Formula	Space group	System	Theory	Remark	(+/0) CTL above the VBM [eV]
CoFe<sub>2</sub>Se<sub>2</sub>S	No. 59	Cl atom occupying a Fe lattice site	ML-r2SCAN+rVV10 with HSE06 band edges	further charges may be stable	0.6
calcium magnesium arsenide CaMg<sub>2</sub>As<sub>2</sub>	No. 164	La atom occupying a Ca lattice site	ML-r2SCAN with HSE06 band edges	further charges may be stable	1.9
AuGeAs	No. 5	O atom occupying an As lattice site	ML-DD-RSH-CAM	further charges may be stable	0.3
Na<sub>2</sub>GeTeO<sub>6</sub>	No. 2	Te antisite on the Na site	ML-hybrid DFT (HSE06)	further charges may be stable	3.6
barium zinc antimonide Ba<sub>2</sub>ZnSb<sub>2</sub>	No. 72	Al atom occupying a Zn lattice site	ML-hybrid DFT (HSE06)	further charges may be stable	0.8
SiSnO<sub>4</sub>	No. 109	Al atom occupying a Si lattice site	ML-DD-RSH-CAM	further charges may be stable	0.8
ZnSiAs<sub>2</sub>	No. 122	Al atom occupying a Zn lattice site	ML-hybrid DFT (HSE06)	further charges may be stable	1.8
Bi<sub>2</sub>OS<sub>2</sub>	No. 129	F atom occupying an O lattice site	ML-r2SCAN+rVV10 with HSE06 band edges	further charges may be stable	1.3
beryllium zirconium nitride BeZrN<sub>2</sub>	No. 156	vacancy on the N sublattice	ML-hybrid DFT (HSE06)	further charges may be stable	2.9
Ag2HgSnTe3S	Cm	La on Hg's site	ML-r2SCAN+rVV10 with HSE06 band edges	further charges may be stable	0.5
potassium thallium oxide KTlO<sub>2</sub>	No. 166	Ba atom occupying a K lattice site	ML-r2SCAN with HSE06 band edges	further charges may be stable	2.0
Be2Sn2As3P	C2	Ga on Be's site	ML-r2SCAN with HSE06 band edges	further charges may be stable	1.3
calcium iron telluride CaFe<sub>2</sub>Te<sub>4</sub>	No. 60	Pm atom occupying a Ca lattice site	ML-r2SCAN with HSE06 band edges	further charges may be stable; 4f levels left out	0.9
Sr2CdS3	P-3m1	Sm on Sr's site	ML-hybrid DFT (HSE06)	further charges may be stable; 4f levels left out	3.1
Ga2AsP	P-4m2	P vacancy	ML-r2SCAN with HSE06 band edges	further charges may be stable	0.9
Rb2RuF6	P-3m1	Y on Rb's site	ML-DD-RSH-CAM	further charges may be stable	4.5
Ag2AlBO4	Pc	interstitial H	ML-DD-RSH-CAM	further charges may be stable	3.7
Y<sub>3</sub>CuGeS<sub>7</sub>	No. 173	Mn atom occupying an Y lattice site	ML-hybrid DFT (HSE06)	further charges may be stable	0.0
strontium zirconium oxide Sr<sub>2</sub>Zr<sub>3</sub>O<sub>8</sub>	No. 12	Sc atom occupying a Zr lattice site	ML-r2SCAN with HSE06 band edges	further charges may be stable	0.9
barium scandium oxide Ba<sub>3</sub>Sc<sub>4</sub>O<sub>9</sub>	No. 166	Fe atom occupying a Sc lattice site	ML-hybrid DFT (HSE06)	further charges may be stable	0.8
Mg2HgZnSe4	I-42m	Fe on Mg's site	ML-hybrid DFT (HSE06)	further charges may be stable	0.7
gallium aluminum antimonide GaAlSb<sub>2</sub>	No. 115	Si atom occupying a Ga lattice site	ML-r2SCAN+rVV10 with HSE06 band edges	further charges may be stable	1.1
zinc selenide ZnSe	No. 216	Se antisite on the Zn site	ML-r2SCAN with HSE06 band edges	further charges may be stable	0.7
potassium niobium oxide KNb<sub>3</sub>O<sub>8</sub>	No. 63	Cl atom occupying an O lattice site	ML-r2SCAN with HSE06 band edges	further charges may be stable	3.7
cadmium zinc selenide Cd<sub>3</sub>ZnSe<sub>4</sub>	No. 215	Zn antisite on the Se site	ML-r2SCAN+rVV10 with HSE06 band edges	further charges may be stable	1.4
InAsO<sub>4</sub>	No. 14	As self-interstitial	ML-DD-RSH-CAM	further charges may be stable	5.5
corundum-type In<sub>2</sub>S<sub>3</sub>	-	Ni atom occupying an In lattice site	ML-hybrid DFT (HSE06)	further charges may be stable	0.3
potassium neodymium sulfide KNdS<sub>2</sub>	No. 166	Zr atom occupying a Nd lattice site	ML-r2SCAN+rVV10 with HSE06 band edges	further charges may be stable; 4f levels left out	2.6
Li2Ca3Mg2Al2N6	P21/c	O on N's site	ML-hybrid DFT (HSE06)	further charges may be stable	3.7
LuTaO4	P2/c	O vacancy	ML-DD-RSH-CAM	further charges may be stable	4.7
scandium aluminum oxide Sc<sub>3</sub>Al<sub>5</sub>O<sub>12</sub>	No. 230	vacancy on the O sublattice	ML-r2SCAN with HSE06 band edges	further charges may be stable	4.0
K2TeI6	P21/c	Ca on K's site	ML-DD-RSH-CAM	further charges may be stable	1.9